Surrogate-model predictions for materials that may not exist

Within ML-r2SCAN+rVV10, glassy 73Bi<sub>2</sub>O<sub>3</sub>-27Ta<sub>2</sub>O<sub>5</sub> (mol%) (remark: a learned potential made the glass) is found to have a ΔE<sub>f</sub> of -1.93 eV per atom.